Crystal; Theory; Valence-band offset (InAs minus LaSF) [eV]
F-43m InAs(110) on P4/nmm LaSF(101), fit 2; ML-r²SCAN+rVV10 with HSE06 band edges; 1.68